monolayer MoS2 on Td-WTe2 / ML-r2SCAN+rVV10 / ideal work of separation (unrelaxed): 0.3 J/m²
PdBi2–BiOBr monolayer interface / ML-r2SCAN+rVV10 / ideal work of separation (unrelaxed): 0.3 J/m²